Estimates, from a fitted model

# ML-estimated bulk modulus [GPa]; ML-estimated Debye temperature [kelvin]; ML-estimated formation enthalpy per atom [eV per atom]; ML-estimated volume per atom V₀ [Å³]
Eu2MgSb2, 40.4 210 -1.10 31
trigonal Tb6Te7 (space group P-3m1), 54 190 -1.72 30
ScFe, 100 390 -0.16 16.3
tetragonal Dy2BaAl2O7 (space group I4/mmm), 167 530 -3.65 11.9
LaMgTe3, 43.2 200 -1.33 31
Sr(OsP3)4, 185 500 -0.60 15.6
orthorhombic Mn3B (space group Pnma), 182 580 -0.27 10.0
GaReGe2S6, 36.2 260 -0.57 21